Learned estimates of DFT results for known or invented materials (not calculations)

Crystal; Space group; Functional; Remark; Highest zone-center phonon frequency [cm-1]
LaRhSi2; Cmcm; ML-r²SCAN; without LO-TO splitting; 359
AgK2PO4; Pnma, no. 62; ML-r²SCAN; without LO-TO splitting; 1084
Rh3Tl2KF12; R-3m, no. 166; ML-r²SCAN; without LO-TO splitting; 559
HfMg2O4; Fd-3m, no. 227; ML-r²SCAN; without LO-TO splitting; 759
Cr4TmRb4KO16; P-1, no. 2; ML-r²SCAN; without LO-TO splitting; 998
CrGaPtSe6; P4_2nm, no. 102; ML-r²SCAN; without LO-TO splitting; 268
InPbTe; R-3m, no. 166; ML-r²SCAN; without LO-TO splitting; 158
Ru4SnTi3Ba16O32; P-1, no. 2; ML-r2SCAN+U; without LO-TO splitting; 743
CaZrSiF2; P3m1; ML-r²SCAN; without LO-TO splitting; 378
SrC2N4H2; C2/c, no. 15; ML-r²SCAN; without LO-TO splitting; 3487
C13H19ClO3; P2_1, no. 4; ML-r2SCAN+rVV10; without LO-TO splitting; 3202
AgBiTeSe; P63mc; ML-r2SCAN+rVV10; without LO-TO splitting; 175
C2N2Se; P-3m1; ML-r²SCAN; without LO-TO splitting; 2494
HLuO2; Cm; ML-HSE06; without LO-TO splitting; 3348
VSn2La12NaO24; R3, no. 146; ML-r2SCANh; without LO-TO splitting; 631
Rb2ZrP2O8; P-3, no. 147; ML-r²SCAN; without LO-TO splitting; 1199
La4Cu4O4Se3S; P4mm; ML-r²SCAN; without LO-TO splitting; 481
WP3O9; Cc, no. 9; ML-r2SCAN+U; without LO-TO splitting; 1346
Pd3K6I2BrF9; P-4m2, no. 115; ML-r²SCAN; without LO-TO splitting; 464
InSiPS; P6_3mc, no. 186; ML-r2SCAN+rVV10; without LO-TO splitting; 516
Al2SrS4; C2, no. 5; ML-r²SCAN; without LO-TO splitting; 510
As2O11Te2; C2/c, no. 15; ML-r²SCAN; without LO-TO splitting; 929
CrAgO4; Pnma, no. 62; ML-r2SCAN+U; without LO-TO splitting; 954
RhAlCa2O5; Cmc2_1, no. 36; ML-r²SCAN; without LO-TO splitting; 791
TiCaLi2O4; I-42m, no. 121; ML-r²SCAN; without LO-TO splitting; 758
Y2Ge2O7; C2/m; ML-r²SCAN; without LO-TO splitting; 935
FeSi2Mo3H2O11; Cmcm, no. 63; ML-r2SCANh; without LO-TO splitting; 2737
Fe2Sc2GeO4; P-1, no. 2; ML-r²SCAN; without LO-TO splitting; 591
TiLa2O5; I4/m, no. 87; ML-r²SCAN; without LO-TO splitting; 804
RuSr2IO6; C2/c, no. 15; ML-r²SCAN; without LO-TO splitting; 738
ScNdTe6; Pm, no. 6; ML-r²SCAN; without LO-TO splitting; 212
NiNpHfKS4; Pm, no. 6; ML-r²SCAN; without LO-TO splitting; 344